Surrogate-model predictions

formula; functional; remark; work of separation [J/m2]
tetragonal MnIr (110) on top of monoclinic ZnSiO₃ (110); ML-estimated r2SCAN+rVV10; this method failed a lab check: work of separation; 1.66
rhombohedral Ba₃As₂O₈ (0001) on top of cubic Rb₂Se (111); ML-estimated r2SCAN+rVV10; -; 0.78
C2/m Ga4GeO8(20-1) on R-3m Ba2PCl(01-12); ML-estimated r2SCAN+rVV10; -; 0.79
tetragonal Nb₃Si₂ (110) on top of orthorhombic Rb₂ZnCl₄ (001); ML-estimated r2SCAN+rVV10; this method failed a lab check: work of separation; 0.81
α-V₃S (110) on top of tetragonal CoSn₂ (110); ML-estimated r2SCAN+rVV10; -; 2.19
Sr (001) coating on zircon-type YVO₄ (110); ML-estimated r2SCAN+rVV10; this method failed a lab check: a work of adhesion's change between two substrates; 1.08
La (111) coating on TaN (112̄0) (ε-TaN type); ML-estimated r2SCAN+rVV10; this method has passed no lab check, and failed one on pairs that react; 2.84
body-centered cubic K (110) on top of orthorhombic Cu₃Ge (100); ML-estimated r2SCAN+rVV10; -; 1.05